{"formula": "iridium tantalum oxide Ir2TaO6", "sg": "P42/mnm", "case": "(100) face", "xc": "ML-DFT-r2SCAN", "vacuum work function [eV]": 5.9}
{"formula": "CuTa on top of a-ZrO2", "xc": "ML-DFT-r2SCAN", "remark": "a learned potential made the glass; this method failed a lab check", "metal gate effective work function [eV]": 4.0}